Estimates for ideal, clean interfaces

ML-r2SCAN+rVV10 gives P42/mnm MoO2(100) on Fm-3m NaH(100) (remark: this method failed a lab check: work of separation) a work of separation of 0.7 J/m².